Output of a DFT surrogate (not first-principles results):

ML-DFT (r2SCAN) predicts that actinium yttrium molybdenum oxide (AcYMoO6) (C2) has a lattice contribution to the thermal conductivity at room temperature (directional average, single isotope per element, r2SCAN + BTE) of 2.7 W/m-K.